ML-r2SCAN with HSE06 band edges gives a native oxygen interstitial in ZrHf₃O₈ (space group I4̄2m) (growth conditions giving the lowest defect formation energy) (remark: further charges may be stable) a defect formation energy at mid-gap of 1.3 eV.
ML-r2SCAN with HSE06 band edges predicts that Cr on Pb's site in Pb7HgCr8O32 (space group P1) (remark: further charges may be stable) has an acceptor level (-/0) above Ev of 2.7 eV.